Surrogate-model predictions:

| Crystal | Symmetry | System | Theory | Remark | Result |
|---|---|---|---|---|---|
| Mn3W | P41212 | - | ML-r²SCAN | - | intraband plasma frequency 1.4 eV |
| I3Rb | Pnma | P_I | ML-r2SCAN+rVV10 with HSE06 band edges | further charges may be stable | (+1/0) defect level above the top of the valence band 0.8 eV |
| LaZn4/InAlP2(001) stack | - | - | ML-r²SCAN | - | interface energy per unit area -0.4 J m⁻² |
| cubic SrTiO3(100)/hexagonal Ta2GaC(0001) | - | - | ML-r2SCAN+rVV10 | this method failed a lab check | interfacial work of separation 3.1 J m⁻² |
| Mg2S3Sr | P-3m1 | - | ML-r2SCAN and r2SCAN+rVV10 | - | optical permittivity ε_opt 4.8 |
| NiV3 (013) | Pmmm | - | ML-r²SCAN | - | WF 4.3 eV |
| As5AuCa8 | I-4 | - | ML-r2SCAN+rVV10 and HSE06 | - | optical permittivity ε_opt 10 |
| FeAsSe | P21/c | (001) surface, from the bulk band edges | ML-HSE | - | ionization potential (IP) 5.5 eV |
| In3Mn6N11Zn9 | Pmm2 | neutral Vac_In, In-rich growth conditions | ML-r²SCAN | - | formation energy 0.3 eV |
| GeMgN2 | I-42d | Mg_i diffusion, ion charge: 2, path: the easiest | ML-r2SCAN on a learned potential's paths | - | E_mig 1.0 eV |
| monoclinic SrSiO3(11-1)/rhombohedral LaAlO3(10-14) interface | - | - | ML-r2SCAN+rVV10 with HSE06 band edges | - | valence-band edge of SrSiO3 above that of LaAlO3 -1.0 eV |
| bilayer InAgCl4 | - | - | ML-r2SCAN+rVV10 | this method failed a lab check | work of adhesion 0.22 J m⁻² |
| Cu host with Br solute at T = 500 K | - | - | ML-r²SCAN | - | free energy of grain boundary segregation -1.2 eV |
| alpha-Cr | - | dilute solid solution of silver | ML-r²SCAN | - | solution energy relative to the elemental solute 1.9 eV |
| Ba3Ga2O6 | I4/mmm | Vac_Ba, at the allowed chemical potentials that minimize its formation energy | ML-r2SCAN with HSE06 band edges | further charges may be stable | energy of defect formation with the Fermi level at the gap centre 2.9 eV |
| amorphous silicon aluminum barium oxynitride (Si0.71Al0.23Ba0.06O0.912N0.608) | - | - | ML-r²SCAN | a learned potential made the glass | static dielectric constant 7.4 |
| CGa2LaRu2 | P4/mmm | - | ML-r²SCAN | - | intraband plasma frequency 3.8 eV |
| Ti4P3/6H-SiC(0001) stack | - | - | ML-r2SCAN with HSE06 band edges | this method failed a lab check | electron Schottky barrier 0.7 eV |
| N3PTi | P-1 | neutral Vac_N, N-rich growth conditions | ML-r²SCAN | - | formation energy 2.0 eV |
| Ge10Mg3O25Si (001) | I41/a | - | ML-r²SCAN | - | ionization potential (IP) 7.2 eV |
| NiBr2 | I-42d | - | ML-r2SCAN+rVV10 | - | G 9 GPa |
| amorphous silicon strontium tantalum oxynitride (Si0.52Sr0.32Ta0.16O1.415N0.23) | - | - | ML-r²SCAN | a learned potential made the glass | formation energy per atom -2.8 eV per atom |
| ErS/AlN(10-10) stack | - | - | ML-r²SCAN | - | interface energy per unit area 1.3 J m⁻² |
| Rb2Na2PaSe3S3 | C2/m | - | ML-HSE | - | predicted E_gap 1.7 eV |